dicobalt silicide/AlGaN2 (000-1) contact
functional: ML-DFT (r2SCAN)
interface energy: 2.45 J/m²

ZrNi2Ga on AlN(000-1)
functional: ML-DFT (r2SCAN)
interface energy: 1.63 J/m²

PtSn2/gallium antimonide (110) contact
functional: ML-DFT (r2SCAN)
interface energy: 0.57 J/m²

terbium/boron arsenide (110) contact
functional: ML-DFT (r2SCAN)
interface energy: -2.59 J/m²

tungsten disilicide/InGaAs2 (110) contact
functional: ML-DFT (r2SCAN)
interface energy: 1.89 J/m²

VPt2/gallium nitride (000-1) contact
functional: ML-DFT (r2SCAN)
interface energy: 1.70 J/m²

RhSb on c-BN(110)
functional: ML-DFT (r2SCAN)
interface energy: 3.79 J/m²

rhodium silicide/Cd2SeTe (001) contact
functional: ML-DFT (r2SCAN)
interface energy: 1.31 J/m²

hafnium digermanide/AlGaSb2 (110) contact
functional: ML-DFT (r2SCAN)
interface energy: 0.79 J/m²

Pt5Ga3/zinc oxide (0001) contact
functional: ML-DFT (r2SCAN)
interface energy: 0.95 J/m²

ScSi on CdS(0001)
functional: ML-DFT (r2SCAN)
interface energy: -1.61 J/m²

molybdenum/zinc telluride (110) contact
functional: ML-DFT (r2SCAN)
interface energy: 1.60 J/m²